Predictions of a model fitted to DFT for known or invented materials.

When Ga3Gd5O12 (space group No. 8) is calculated with ML-HSE06 hybrid DFT, the estimated band gap is 4.93 eV.